Machine-learning estimates, not calculations

According to ML-HSE06 hybrid DFT, a defect pair of magnesium substituting for gallium and gallium on the arsenic site in cubic gallium monoarsenide has a complex binding energy for EF at the CBM (energy released on pairing) of -0.95 eV.
At the surrogate HSE06 hybrid DFT level, a defect pair of titanium substituting for tin and manganese substituting for tin in rutile tin(IV) oxide shows a complex binding energy for Mn_Sn (q = -1) + Ti_Sn (q = 0) → (Mn_Sn-Ti_Sn) (q = -1) (energy released on pairing) of 0.21 eV.
At the ML-predicted HSE06 hybrid DFT level, Mo on B's site next to P on N's site in BN in F-43m (remark: shallow levels aren't counted) shows a (2+/+) thermodynamic transition level above the valence band edge of 2.09 eV.
According to estimated HSE06 hybrid DFT, a defect pair of fluorine at an interstitial site and lithium substituting for aluminum in corundum (aluminium oxide) (remark: shallow levels aren't counted) has a (2+/+) thermodynamic transition level below the conduction band edge of 7.7 eV.
According to estimated HSE06 hybrid DFT, a defect pair of nitrogen substituting for antimony and silver substituting for gallium in gallium(III) antimonide-I (remark: shallow levels aren't counted) has a (-/2-) thermodynamic transition level above the valence band edge of 0.25 eV.
According to ML-HSE06 hybrid DFT, Be on Si's site next to F on O's site in alpha-quartz SiO2 in P3221 (remark: shallow levels aren't counted) has a (0/-) thermodynamic transition level above the valence band edge of 1.52 eV.
At the ML-estimated HSE06 hybrid DFT level, Fe on La's site next to Ga on La's site in hexagonal La2O3 in P-3m1 shows a complex binding energy for Fe_La (q = -1) + Ga_La (q = 0) → (Fe_La-Ga_La) (q = -1) (energy released on pairing) of 0.23 eV.
At the ML-estimated HSE06 hybrid DFT level, a defect pair of selenium substituting for phosphorus and arsenic substituting for indium in ZB indium monophosphide (remark: shallow levels aren't counted) shows a (2+/+) thermodynamic transition level above the valence band edge of 0.02 eV.